These calculated values have been blurred a little, so none is exact.

If you need the barrier height for electrons going from the first layer to the second layer for the interface of Zn$_{0.75}$Mg$_{0.25}$O with Zn$_{0.9375}$Cd$_{0.0625}$O on ZnO(0001), approximate HSE06+SOC gives -0.5 eV.
Going by approximate PBE0, the (2+/+) double donor level above the valence band for lanthanum on the hafnium site next to tungsten on the hafnium site in monoclinic hafnium dioxide should be about 0.64 eV.
The approximate dielectric-dependent hybrid+SOC value of the barrier height for holes going from the first layer to the second layer for the interface of β-In$_{0.5}$Al$_{0.5}$GaO$_{3}$ with β-In$_{0.25}$Al$_{0.75}$GaO$_{3}$ on β-Al$_{0.75}$In$_{0.25}$GaO$_{3}$(010) (remark: this method failed a lab check: barrier for holes) is about 0.03 eV.
Here the energy of the highest saddle point for an impurity jump for diffusion of the C$_{\mathrm{N}}$-V$_{\mathrm{N}}$ complex in disilicon dinitride oxide (Si$_{2}$N$_{2}$O) (Cmc2$_{1}$, orthorhombic, q=0) is given by approximate r2SCAN as about 3.94 eV.
